Machine-learning estimates for real and hypothetical materials.

Compound	Symmetry	Case	Method	Result
TlCo$_2$Se$_3$	Cmcm	-	ML-HSE	estimated band gap 1.04 eV
MnNi6N	P4/mmm	(201) surface	ML-r²SCAN	adsorption energy of O by r2SCAN -0.40 eV